Rough figures, taken from calculations and perturbed at random

With approximate HSE06, we obtain for C on O's site next to a vacancy of O in o-HfO2 (Pca21) (remark: the host may rearrange around C_O–v_O(+6); C_O–v_O(+6) may not be converged) a ε(+6/+3) − E_V of 2.64 eV.